At the ML-r²SCAN+U level, CoAlPtO₆ (P-31c) shows a ρλ along the worst axis of 40.2 ×10⁻¹⁶ Ω m². According to ML-r²SCAN+U, CuBi3(PO4)4 (Fmmm) has a d ln M/d ln V of 0.20. According to ML-DFT-r2SCAN, BiPd4Si2 (P42/mnm) has an optical reflectivity R at 450 nm of 53.9 %. According to ML-DFT-r2SCAN, Y₄TeSi₂O₉F₆ (Cmcm) (at 300 K) has a lattice heat conductivity of 3.11 W m⁻¹ K⁻¹. At the ML-DFT-r2SCAN level, LuRhO₂ (P6₃/mmc) shows an electronic density of states at the Fermi level N(EF) of 0.254 per eV per atom. According to ML-DFT-r2SCAN, ZnSn₁₆SbPd₄ (Pm) has an unscreened free-electron (Drude) plasma energy of 3.48 eV. According to ML-r²SCAN+rVV10, Cd₂ZnTe₂O (Cmc2₁) (at 300 K) has a tunnelling contribution as a percentage of thermal conductivity of 4.0. According to ML-DFT-r2SCAN, Mg₂Rh₄PdSn (P4/mmm) has an elastic constant C66 of 50.4 GPa. At the ML-r²SCAN+U level, Mn₃WO₆ (R-3) shows a predicted band gap with SOC of 1.87 eV. According to ML-DFT-r2SCAN, ScFe₂B₄ (Immm) has an imaginary part of the interband dielectric function at 5 eV of 9.0. According to ML-r²SCAN+rVV10, Zr₃In₄Ge₂Pd₃Se₁₈ (P2/c) has a net magnetization of 0.000 μB per atom. According to ML-r²SCAN with HSE06's shift, melt-quenched amorphous Cu-Si-H-C (29 at.% Si, 14 at.% H and 8 at.% C, balance Cu, 2.658 g/cm3) (remark: a learned potential made the glass; this method failed a lab check) has a n at 633 nm of 3.03.